{"formula": "Mg2Si(110) deposited on CsS(101)", "xc": "ML-r²SCAN+rVV10 with HSE06 band edges", "valence-band offset (film minus the substrate) [eV]": 2.17}
{"formula": "Y3NaSiS7", "sg": "#173", "case": "S_i migration, path: the easiest", "xc": "ML-HSE06 on a learned potential's paths", "diffusion barrier [eV]": 0.37}
{"formula": "W2VTlO8", "sg": "#164", "xc": "ML-r²SCAN+U+rVV10", "effective mass (holes) [mₑ]": 8.4}
{"formula": "interface between V(110) and SnO2-terminated BaSnO3(001)", "xc": "ML-r²SCAN+rVV10 with HSE06 band edges", "E_c − E_F at the interface [eV]": -0.72}
{"formula": "Ga2Al4Si6O21 (111) surface", "sg": "#15", "case": "from the bulk band edges", "xc": "ML-HSE06", "ionization potential (IP) [eV]": 8.55}
{"formula": "Mo (molybdenum)", "sg": "#229", "case": "dilute-limit Hf incorporation", "xc": "ML-r2SCAN", "heat of solution with respect to the pure elemental solute [eV]": -0.46}
{"formula": "Ag", "sg": "Fm-3m", "case": "dilute P solute", "xc": "ML-r2SCAN", "heat of solution with respect to the pure elemental solute [eV]": 0.77}
{"formula": "Cu–InGaAs2(110) interface", "xc": "ML-r2SCAN", "interfacial energy γ [J/m²]": 1.01}
{"formula": "TiC(100)/tetragonal ZrO2(101) stack", "xc": "ML-r²SCAN+rVV10 with HSE06 band edges", "remark": "this method failed a lab check", "E_c − E_F at the interface [eV]": 2.29}
{"formula": "amorphous 93HfO2–7Y2O3 (mol%)", "xc": "ML-r²SCAN+rVV10", "remark": "a learned potential made the glass", "formation energy [eV per atom]": -3.76}
{"formula": "interface between Co(0001) and CaMoO4(112)", "xc": "ML-r²SCAN+rVV10 with HSE06 band edges", "E_c − E_F at the interface [eV]": 0.75}
{"formula": "amorphous Si85C15 at 2.301 g/cm³", "xc": "ML-r2SCAN", "remark": "a learned potential made the glass", "low-frequency dielectric constant": 17.5}